Predictions of a model fitted to DFT for real and hypothetical materials

With ML-DFT (r2SCAN), we obtain for Y₇Ni₂Se₂ (space group #44) a DOS at E_F of 0.673 per eV per atom.

Calculations on Li9ScMn3TlO15 (space group I-4m2) with ML-r²SCAN+U yield a vibrational free energy F_vib at T = 100 K of 70.8 meV atom⁻¹.